Machine-learning estimates for known or invented materials (not calculations).

We ran ML-r²SCAN on Li$_{5}$ScB$_{2}$CS$_{5}$ (P1) and found that its DOS effective mass m*$_{DOS}$ (holes) is 2.65 mₑ. We ran ML-r2SCAN+rVV10 on Rb$_{6}$Ho$_{21}$S$_{34}$H (C2/m) and found that its DOS effective mass m*$_{DOS}$ (holes) is 5.1 mₑ. We ran ML-r²SCAN on KNbN2 (C2/m) and found that its DOS effective mass m*$_{DOS}$ (holes) is 3.00 mₑ. When K$_{7}$LiBiBr$_{5}$Cl$_{6}$ (P3m1) is calculated with ML-r2SCAN+rVV10, the DOS effective mass m*$_{DOS}$ (holes) is 9.2 mₑ.